A (1 1 1̄)-oriented surface of Se₂S [C2] was studied in ML-r²SCAN+rVV10, where its surface energy equals 0.21 J/m².
Within ML-RPBE, a (0001)-oriented surface of ZrAl [P6₃/mmc] is found to have a ΔE_HCOO* (RPBE) of -3.18 eV.
Within ML-r2SCAN, Ca₂Rh₄AuSb₃ [P4̄m2] is found to have an unscreened plasma frequency of 3.48 eV.
CeMnFeB₆ [C2/m] was studied in ML-r2SCAN, where its electron-phonon resistivity at 300 K equals 52 uOhm cm.
ZnO(0001̄) with a Zr overlayer was studied in ML-r²SCAN with HSE06 band edges (remark: this method failed a lab check), where its n-type SBH equals -0.12 eV.
Within ML-r²SCAN with hybrid band edges, a-Si₀.₆Mg₀.₄O₁.₆/GaP (remark: a learned potential made the glass; this method failed a lab check) is found to have a conduction-edge offset (Si₀.₆Mg₀.₄O₁.₆ relative to GaP) of 2.57 eV.
Within ML-r2SCAN, MgPt₂Zn [I4/mmm] is found to have an unscreened plasma frequency of 7.30 eV.
Within ML-HSE06, V₃NO₉ [Cc] is found to have a predicted energy gap of 2.98 eV.
Ba in dilute solid solution in La [P6₃/mmc] was studied in ML-r2SCAN, where its enthalpy of solution from the pure element equals 0.49 eV.
Within an ML model of a dielectric-dependent hybrid with spin–orbit coupling, a PbSnO₃/BaZrₓTi₁₋ₓO₃ (x = 0.25) heterostructure on a (001) SrTiO₃ substrate (remark: this method failed a lab check) is found to have a conduction-band edge of BaZr₀.₂₅Ti₀.₇₅O₃ above that of PbSnO₃ of -0.28 eV.
Within ML-r2SCAN, a (0001)-oriented surface of Zr₅CuSi₃ [P6₃/mcm] is found to have a work function Φ of 3.28 eV.
Within ML-r2SCAN, RbYHgO3 [P21/m] is found to have an electronic dielectric constant of 3.52.